{"formula": "Cs3Ga2SiAsS5", "sg": "P-1", "xc": "ML-HSE06 hybrid DFT", "predicted E_gap [eV]": 3.27}
{"formula": "a-Si0.61Sc0.39O1.8", "xc": "ML-r2SCAN meta-GGA", "remark": "a learned potential made the glass", "E_form [eV atom⁻¹]": -3.18}
{"formula": "BaWO4(101)–Cu(001) interface", "xc": "ML-r2SCAN+rVV10 with HSE06 band edges", "φ_Bn [eV]": 2.44}
{"formula": "Ca2 Li1 O6 Sc1", "sg": "P21/c", "case": "(100) facet, from the bulk band edges", "xc": "ML-HSE06 hybrid DFT", "ionization potential [eV]": 6.44}
{"formula": "Al4 F22 H8 N2 Rb3 Ta1", "sg": "P1", "xc": "ML-r2SCAN meta-GGA", "r2SCAN electronic dielectric constant": 1.93}
{"formula": "Hf1 O6 V4", "sg": "C2/m", "xc": "ML-r2SCAN+U", "electron effective mass [m₀]": 2.32}
{"formula": "Ca2Al2O5", "sg": "Ima2", "case": "(100) surface, from the bulk band edges", "xc": "ML-HSE06 hybrid DFT", "ionization potential [eV]": 6.13}
{"formula": "amorphous Si76Al18Ta6 oxide", "xc": "ML-r2SCAN meta-GGA", "remark": "a learned potential made the glass", "ε_s": 4.57}
{"formula": "Rh2 Sc3 Zr2", "sg": "C2/m", "xc": "ML-r2SCAN meta-GGA", "ħω_p [eV]": 2.64}
{"formula": "F5 Fe1 Sr1", "sg": "P212121", "xc": "ML-r2SCAN+U and HSE06", "electronic dielectric constant": 2.32}
{"formula": "cubic GeTe(111) covered by polar orthorhombic ZrO2(110)", "xc": "ML-r2SCAN+rVV10 with HSE06 band edges", "band offset VBM(ZrO2) − VBM(GeTe) [eV]": -4.11}
{"formula": "Ca2 Pt3 Sn3 Sr1", "sg": "P3m1", "xc": "ML-r2SCAN meta-GGA", "ρ(300 K) [μΩ cm]": 29.4}
{"formula": "O4 Pb1 Sb2", "sg": "P42/mbc", "case": "V_Sb^0, Sb-rich", "xc": "ML-r2SCAN meta-GGA", "defect formation enthalpy ΔH_f [eV]": 4.36}
{"formula": "a-Al2O3 covered by crystalline HfTiC2, with 4.5 interfacial O atoms per nm²", "xc": "ML-r2SCAN meta-GGA", "remark": "a learned potential made the glass; this method failed a lab check", "effective work function (EWF) [eV]": 3.65}
{"formula": "Mg2 Sb1 Sn3", "sg": "P6/mmm", "xc": "ML-r2SCAN meta-GGA", "formation energy [eV atom⁻¹]": 0.01}
{"formula": "Co2 Ge1 Pt2 Si1", "sg": "P4mm", "xc": "ML-r2SCAN meta-GGA", "G [GPa]": 52}
{"formula": "a-Ge0.24Sb0.18Te0.39Se0.19", "xc": "ML-HSE06 hybrid DFT", "remark": "a learned potential made the glass", "predicted E_gap (excl. tail states) [eV]": 1.42}
{"formula": "Rb2KZrTeBrF4", "sg": "I4mm", "xc": "ML-r2SCAN meta-GGA", "formation energy [eV atom⁻¹]": -2.84}
{"formula": "Br5 I1 Rb2 Zr1", "sg": "I4mm", "xc": "ML-r2SCAN+rVV10", "G [GPa]": 8.0}
{"formula": "Ca2 N3 Nb1", "sg": "C2/c", "case": "Nb_i, in the growth that favours it most", "xc": "ML-r2SCAN with HSE06 band edges", "remark": "further charges may be stable", "midgap formation energy [eV]": 2.98}
{"formula": "Ba12 Ca2 Ge1 S10 Se5", "sg": "Pnnm", "xc": "ML-r2SCAN+rVV10", "predicted E_gap [eV]": 1.79}
{"formula": "Cd1 Cl6 In1 K1", "sg": "P312", "xc": "ML-r2SCAN+rVV10", "predicted E_gap [eV]": 4.26}
{"formula": "Ba4 Bi3 In5 Mg6 Sn4", "sg": "R3m", "xc": "ML-r2SCAN meta-GGA", "incompressibility [GPa]": 37.2}
{"formula": "Fm-3m RbCl(100) on I4/mmm BaO2(001)", "xc": "ML-r2SCAN+rVV10 with HSE06 band edges", "band offset VBM(RbCl) − VBM(BaO2) [eV]": -1.69}